Machine-learning estimates, not calculations

According to ML-estimated r2SCAN+rVV10, P-31c Ti6O(0001) on P42/mnm MoO2(101) has a work of separation of 5.1 J/m².
At the ML-estimated r2SCAN+rVV10 level, Pm-3m ZrIr3(111) on Pnma Cr3C2(001) shows a work of separation of 4.8 J/m².
At the ML-estimated r2SCAN+rVV10 level, hexagonal TaB2(0001) on CsCl-type NdZn(110) shows a work of separation of 3.4 J/m².
According to ML-estimated r2SCAN+rVV10, R-3m Ti5Al2C3(0001) on R-3c TeO3(01-12) (remark: this method failed a lab check: work of separation) has a work of separation of 10.3 J/m².
At the ML-estimated r2SCAN+rVV10 level, Fm-3m LaP(100) on Pm-3m RbMnF3(100) shows a work of separation of 1.5 J/m².
According to ML-estimated r2SCAN+rVV10, MAX-phase Ti2AlN(10-10) on NaCl-type TbTe(100) has a work of separation of 1.1 J/m².
At the ML-estimated r2SCAN+rVV10 level, rhombohedral InF3(0001) on cubic CeO2(111) shows a work of separation of 0.8 J/m².
At the ML-estimated r2SCAN+rVV10 level, hexagonal La(0001) on TaN(10-11) (P-6m2) shows a work of separation of 2.9 J/m².
At the ML-estimated r2SCAN+rVV10 level, tetragonal Nb5Si3(110) on AlB2-type YSi2(11-20) shows a work of separation of 3.3 J/m².
At the ML-estimated r2SCAN+rVV10 level, R-3m RbTmO2(10-14) on I-42d CuAlS2(110) shows a work of separation of 1 J/m².
According to ML-estimated r2SCAN+rVV10, tetragonal MoSi2(001) on P-AuBr(001) (remark: this method failed a lab check: work of separation) has a work of separation of 0.5 J/m².
At the ML-estimated r2SCAN+rVV10 level, P4/mmm FeNi(001) on F-43m GaAs(100) (remark: this method failed a lab check: work of separation) shows a work of separation of 2.5 J/m².
According to ML-estimated r2SCAN+rVV10, tetragonal Co2B(211) on cubic Si(110) (remark: this method failed a lab check: work of separation) has a work of separation of 3.7 J/m².
According to ML-estimated r2SCAN+rVV10, a Na(110) coating on BaF2(110) (fluorite type) (remark: this method failed a lab check: a work of adhesion's change between two substrates) has a work of separation of 0.4 J/m².
According to ML-estimated r2SCAN+rVV10, MoSi2-type TaNi2(110) on orthorhombic HfTe5(010) has a work of separation of 1.6 J/m².
According to ML-estimated r2SCAN+rVV10, hexagonal Zn(10-10) on α-W(110) has a work of separation of 3.1 J/m².
According to ML-estimated r2SCAN+rVV10, Cmcm Nb2B3(010) on Fm-3m Cu(110) has a work of separation of 3.6 J/m².
At the ML-estimated r2SCAN+rVV10 level, tetragonal ZrS(001) on tetragonal ZrSiSe(001) shows a work of separation of 1.1 J/m².
At the ML-estimated r2SCAN+rVV10 level, cubic MgAg(100) on tetragonal RbAlF4(001) (remark: this method failed a lab check: work of separation) shows a work of separation of 0.2 J/m².
According to ML-estimated r2SCAN+rVV10, P6/mmm YSi2(11-20) on Pm-3m LaSn3(111) has a work of separation of 1.3 J/m².
At the ML-estimated r2SCAN+rVV10 level, tetragonal Cu2ZnSiTe4(110) on orthorhombic Sc2Te3(001) shows a work of separation of 0.7 J/m².
According to ML-estimated r2SCAN+rVV10, cubic V3Ge(110) on hexagonal TaSi2(10-10) has a work of separation of 5.7 J/m².
According to ML-estimated r2SCAN+rVV10, rhombohedral MoB2(10-14) on trigonal CaZn2P2(10-11) (remark: this method failed a lab check: work of separation) has a work of separation of 1.5 J/m².
At the ML-estimated r2SCAN+rVV10 level, Ag(001) on Ti-ended Ti2AlC(0001) (211 MAX structure) (remark: this method has passed no lab check, and failed one on pairs that react) shows a work of separation of 3.4 J/m².